ML-r²SCAN gives Ba2Th3Pt2 (C2/m, no. 12) a bandwidth of hyperbolic dispersion of 0.000 eV.